# Neural-network predictions for real and hypothetical materials (not calculations)

Mg9AlTi2 (P4/mmm); ML-r2SCAN meta-GGA; bulk elastic modulus 50.6 GPa
glassy ZnSrAlSnOx (Zn:Sr:Al:Sn = 33:27:20:20); ML-r2SCAN+rVV10 (remark: a learned potential made the glass); E-modulus 87 GPa